# Values estimated by a neural network for possibly hypothetical materials (not calculations)

We ran ML-DFT-r2SCAN on GaZn12Au6 in No. 148 and found that its lateral contraction ratio ν is 0.378.

When Ba3Y3Hf2Zn2Co10Ru30 in P4mm is calculated with ML-r2SCAN+U, the lateral contraction ratio ν is 0.302.